These calculated values have been blurred a little, so none is exact.

For the change in electron barrier height (ΔΦB,n) for wide sample 3 of an amorphous Ti0.50Si0.50 contact on Si with Ga at interstitial site 1 of the film (neighbours: 2 Ti, 6 Si), the approximate HSE06 + SOC value is about -0.01 eV.
The approximate r2SCAN (Ansatz, unrelaxed, k points: 4) prediction for the change in electron barrier height (ΔΦB,n) of B for Si in plane 4 (site 2, with 4 Si as neighbours) at a contact of amorphous Ti0.50Si0.50 on Si, sample 26 is about 0.7 eV.
The change in electron barrier height (ΔΦB,n) for P_Si at the a-Co0.50Si0.50/Si contact (plane 2, site 1, 4 Si neighbours, sample 2), according to approximate r2SCAN (VASP, relaxed, k points: 4), is about -0.4 eV.
Note on As_Si at the a-Pt0.50Si0.50/Si contact (plane 4, site 1, 4 Si neighbours, sample 3): change in electron barrier height (ΔΦB,n) with approximate r2SCAN (VASP, relaxed, cells: 2, spin orbit: False) is about -0.98 eV.
[approximate r2SCAN (Ansatz, on VASP's structure, k points: 4)] The change in electron barrier height (ΔΦB,n) for the Sn-for-Si substitution in layer 1 of a-Ti0.50Si0.50/Si interface sample 10 (site 2, NN: 2 Ti + 2 Si) is about 0.0 eV.
For the change in electron barrier height (ΔΦB,n) of Sn_Si at the a-Mo0.33Si0.67/Si contact (plane 2, site 1, 4 Si neighbours, sample 2), approximate HSE06 + SOC yields -0.08 eV.
The approximate r2SCAN (VASP, relaxed) number for the change in electron barrier height (ΔΦB,n) of Ga_Ge at the a-Ti0.33(Si,Ge)0.67/Si0.5Ge0.5 interface (layer 1, site 4, neighbors: 2 Ti + 1 Ge + 2 Si, sample 4) is 0.11 eV.
In this work, the change in electron barrier height (ΔΦB,n) for In_Si at the a-Pt0.50Si0.50/Si contact (plane 4, site 1, 4 Si neighbours, sample 1) at the approximate HSE06 + SOC level is 0.04 eV.
In the approximate HSE06 + SOC description of substitutional In on Si site 1 (2 Ge and 2 Si neighbors) in layer 3 of the a-Ti0.50(Si,Ge)0.50/Si0.5Ge0.5 interface (sample 9), the change in electron barrier height (ΔΦB,n) is about 0.6 eV.
The change in electron barrier height (ΔΦB,n) obtained with approximate r2SCAN (VASP, unrelaxed, k points: 2) for Ga for Ge in plane 4 (site 3, with 2 Ge and 2 Si as neighbours) at a contact of amorphous Ti0.50(Si,Ge)0.50 on Si0.5Ge0.5, sample 1 is 0.8 eV.
In approximate HSE06 (VASP, unrelaxed), the change in electron barrier height (ΔΦB,n) associated with substitutional Al on Si site 1 (1 Ge and 3 Si neighbors) in layer 5 of the a-Ti0.33(Si,Ge)0.67/Si0.5Ge0.5 interface (sample 4) is 1.2 eV.
For reference, the approximate HSE06 (Ansatz, unrelaxed) change in electron barrier height (ΔΦB,n) for Al_Ge at the a-Ti0.33(Si,Ge)0.67/Si0.5Ge0.5 interface (layer 3, site 4, neighbors: 1 Ti + 1 Ge + 3 Si, sample 4) is about 0.6 eV.
The approximate r2SCAN (VASP, unrelaxed, k points: 2) change in electron barrier height (ΔΦB,n) for a-Ti0.50Si0.50/Si contact sample 23 with interstitial P in the film (site 2, neighbors: 3 Ti, 5 Si) is about -0.03 eV.
Checked the approximate r2SCAN (VASP, unrelaxed, k points: 2) change in electron barrier height (ΔΦB,n) for Ga_Si at the a-Ti0.50Si0.50/Si contact (plane 3, site 2, 4 Si neighbours, sample 1) and got 0.31 eV.
Turning to the Ga-for-Si substitution in layer 1 of a-Ti0.33Si0.67/Si interface sample 2 (site 3, NN: 2 Ti + 4 Si), the approximate r2SCAN (VASP, relaxed) change in electron barrier height (ΔΦB,n) amounts to about 0.07 eV.
Approximate HSE06 (Ansatz, unrelaxed, k points: 2) predicts the change in electron barrier height (ΔΦB,n) for the S-for-Si substitution in layer 1 of a-Ti0.50Si0.50/Si interface sample 11 (site 3, NN: 6 Ti + 2 Si) to be -0.12 eV.
Evaluating the change in electron barrier height (ΔΦB,n) for As for Si in plane 5 (site 1, with 4 Si as neighbours) at a contact of amorphous Ti0.50Si0.50 on Si, sample 3 with approximate HSE06 + SOC gives about -0.5 eV.
